Machine-learning estimates for known or invented materials (not calculations)

[ML-HSE06+SOC] In0.125Ga0.875As0.1875Sb0.8125/InAlSb (In content 25%) heterojunction (substrate: Zn0.5625Cd0.4375Te(110)) (remark: this method failed a lab check): conduction band lineup (In0.25Al0.75Sb measured from In0.125Ga0.875As0.1875Sb0.8125) = 1.02 eV
[ML-HSE06+SOC] Si0.25Ge0.75/In0.4375Ga0.5625As0.125P0.875 on GaAs(110) (remark: this method failed a lab check): conduction band lineup (In0.4375Ga0.5625As0.125P0.875 measured from Si0.25Ge0.75) = 0.19 eV
[ML-HSE06+SOC] In0.375Ga0.625As0.3125P0.6875/Al0.1875Ga0.8125Sb0.25P0.75 on GaAs(001) (remark: this method failed a lab check): conduction band lineup (Al0.1875Ga0.8125Sb0.25P0.75 measured from In0.375Ga0.625As0.3125P0.6875) = 0.17 eV
[ML-HSE06+SOC] ZnCdSe (Zn content 37.5%)/AlGaSb (Al content 25%) heterojunction (substrate: ZnTe(001)) (remark: this method failed a lab check): conduction band lineup (Al0.25Ga0.75Sb measured from Zn0.375Cd0.625Se) = 0.78 eV
[ML-HSE06+SOC] Ge/SiGe (Ge content 3.125%) heterojunction (substrate: Si0.75Ge0.25(110)) (remark: this method failed a lab check): conduction band lineup (Si0.96875Ge0.03125 measured from Ge) = -0.30 eV
[ML-HSE06+SOC] Al0.125Ga0.875As0.5625P0.4375/In0.125Al0.875As on In0.5625Al0.4375P(001) (remark: this method failed a lab check): conduction band lineup (In0.125Al0.875As measured from Al0.125Ga0.875As0.5625P0.4375) = -0.02 eV
[ML-HSE06+SOC] ZnSe/GaSb on AlSb(001) (remark: this method failed a lab check): conduction band lineup (GaSb measured from ZnSe) = 0.35 eV
[ML-HSE06+SOC] In0.75Al0.25As/In0.5Ga0.5As on GaAs(001) (remark: this method failed a lab check): conduction band lineup (In0.5Ga0.5As measured from In0.75Al0.25As) = -0.12 eV